These calculated values have been blurred a little, so none is exact

crystal & space group & system & functional & remark & result \\
\hline
orthorhombic Si2N2O & - & interstitial C atom in the 0 charge state & approximate r2SCAN & At the highest saddle the closed shell isn't the lowest electronic state & energy barrier for diffusion (excluding formation) (in all three dimensions) 3.94 eV \\
HfSiO4 & I41/amd & migration of interstitial Ga, zircon-type, charge +1 & approximate r2SCAN & - & rate-limiting migration barrier (along [0 0 1]) 0.11 eV \\
hexagonal La2O3 & P-3m1, #164 & interstitial vanadium diffusion, 2+ charge state, unpaired electrons: 3 & approximate r2SCAN meta-GGA & The lowest form's or the saddle's largest moves, in the smaller cell and then in HSE06, add up to over 0.8 Å, so HSE06's value is less sure & E_mig within the (0 0 1) plane 2.36 eV \\